Machine-learning estimates for known or invented materials

ML-HSE06 + SOC run on Hg0.25Zn0.6875Cd0.0625S0.5Se0.5/CdSe on GaSb(001) (remark: this method failed a lab check) finished: E_v(first layer) - E_v(second layer) = 0.22 eV
ML-HSE06 + SOC run on interface of Hg0.1875Cd0.125Mg0.6875S with In0.5Al0.5P, strained to AlAs0.875Sb0.125 (110) (remark: this method failed a lab check) finished: E_v(first layer) - E_v(second layer) = -1.18 eV